These calculated values have been blurred a little, so none is exact.

For reference, the approximate DFT-HSE06 E(+/0) - E_VBM for a Sn–vacancy defect pair (Sn_In–V_In) in CuAu-type InGaAs₂ (ordered alloy phase) (remark: Sn_In–v_In can rearrange into a lower defect; at or just beyond a band edge in HSE06) is about 0.43 eV.
System: tin occupying Ge or Si lattice sites at the interface of Si₀.₅Ge₀.₅ on (111)-oriented silicon (areal density 0.65 × 10¹⁴ cm⁻²) (remark: the alloy is an ordered stand-in); functional: approximate DFT-r2SCAN; band offset shift (Si₀.₅Ge₀.₅ − Si): -0.01 eV.
For P21/m Bi2In4S9(100) on P-421m BaTe3(001), the conduction band discontinuity ΔEc (positive if higher in Bi₂In₄S₉) at the approximate r2SCAN+rVV10 with HSE06 band edges level of theory is about 0.21 eV.
The value we adopt for the approximate DFT-HSE06 Eb for neutral defects (energy released on pairing) of a Sn–O defect pair (Sn_In–Oᵢ) in bixbyite In₂O₃ (No. 206) is 0.31 eV.
The approximate r2SCAN+rVV10 functional places the work per unit area to separate the interface into two free surfaces for Sr₂Ta₂O₇(010) grown on Ge(110) at about 0.5 J m⁻².
The value we adopt for the approximate r2SCAN with HSE06 band edges n-type barrier height of PdIn deposited on 4H-SiC(0001̄) (remark: this method failed its lab check) is 1.82 eV.
Going by approximate DFT-HSE06, the Eb for F_O⁺ + Sr_Zr⁰ + h⁺ ⇌ (F_O–Sr_Zr)²⁺ (energy released on pairing) for a F–Sr defect pair (F_O–Sr_Zr) in monoclinic ZrO₂ (No. 14) (remark: the host may rearrange around F_O–Sr_Zr(+2); the host may rearrange around Sr_Zr(0)) should be about 1.05 eV.
